Properties predicted by machine learning for real and hypothetical materials (not simulated directly).

With ML-r2SCAN, we obtain for SrPt2InTe (P31m) a permittivity at 633 nm (ε2) of 12.2.
With ML-r2SCAN, we obtain for VNi4Mg5 (P4/mmm, no. 123) a permittivity at 633 nm (ε2) of 16.9.
With ML-r2SCAN, we obtain for Pd2AgZn2 (P4/mbm, no. 127) a permittivity at 633 nm (ε2) of 11.8.
With ML-r2SCAN, we obtain for YMgPt2Ag (I-4m2, no. 119) a permittivity at 633 nm (ε2) of 14.3.
With ML-r2SCAN, we obtain for SrRuAu (Imma, no. 74) a permittivity at 633 nm (ε2) of 21.4.
Calculations on SrScAl4O8 (R3m, no. 160) with ML-r2SCAN yield a permittivity at 633 nm (ε2) of 1.2.
With ML-r2SCAN, we obtain for In3IrGa5 (P-62m, no. 189) a permittivity at 633 nm (ε2) of 33.8.
With ML-r2SCAN, we obtain for Zr5Ge (Cmmm) a permittivity at 633 nm (ε2) of 22.0.
With ML-r2SCAN, we obtain for Mn2Zn5La5 (Pmmm, no. 47) a permittivity at 633 nm (ε2) of 18.4.
With ML-r2SCAN, we obtain for Ti2Pd9Cu (P4/mmm, no. 123) a permittivity at 633 nm (ε2) of 43.1.
With ML-r2SCAN, we obtain for Sr2Cu3Ag (P4mm, no. 99) a permittivity at 633 nm (ε2) of 11.6.
With ML-r2SCAN, we obtain for Y3Ir2Al3 (P-62m, no. 189) a permittivity at 633 nm (ε2) of 17.4.
Calculations on CaYPdZn (Amm2, no. 38) with ML-r2SCAN yield a permittivity at 633 nm (ε2) of 10.3.
Calculations on Ga4Mo10C2N3 (I41/amd) with ML-r2SCAN yield a permittivity at 633 nm (ε2) of 27.8.
With ML-r2SCAN, we obtain for Fe4CoGa2 (R3m, no. 160) a permittivity at 633 nm (ε2) of 19.1.
With ML-r2SCAN, we obtain for Co4PdN (C2/c, no. 15) a permittivity at 633 nm (ε2) of 24.2.